ML-r2SCAN gives Ag$_5$Co [Fm$\bar{3}$m] an imaginary dielectric function ε$_2$(633 nm) of 11.8. ML-r2SCAN predicts that Nb$_5$Mo$_4$Al [P4/mmm] has an imaginary dielectric function ε$_2$(633 nm) of 29.9. ML-r2SCAN predicts that W$_2$Ti$_{13}$ [P$\bar{1}$] has an imaginary dielectric function ε$_2$(633 nm) of 24.9. ML-r²SCAN+rVV10 predicts that LaCaRhGa [R3m] has an imaginary dielectric function ε$_2$(633 nm) of 12.2.